Compound  Space group  Theory  Remark  Result
amorphous Al2O3/PdTa interface  -  ML-r²SCAN  a learned potential made the glass; this method failed a lab check  effective work function 4.27 eV
C8H8Ag2N6O7S (010) surface  Cc  ML-r2SCAN+rVV10  -  valence band maximum below the vacuum level 5.65 eV